Estimated by a model fitted to DFT

compound, space group, case, method, result
monoclinic ZrO2, -, substitutional S on the O sublattice diffusing with a O vacancy in charge state -2, surrogate r2SCAN, long-range migration barrier 3.02 eV
4H-SiC, -, mobile interstitial Zr carrying total charge +1, surrogate r2SCAN, migration barrier 2.35 eV
zinc-blende ZnSe, -, La_Zn–V_Zn pair with charge -1, estimated r2SCAN, migration barrier 1.83 eV
monoclinic HfO2, P21/c, single I atom replacing O in the first coordination shell of Al substituting for Hf, ML-predicted HSE06, charge-neutral pair binding energy 6.41 eV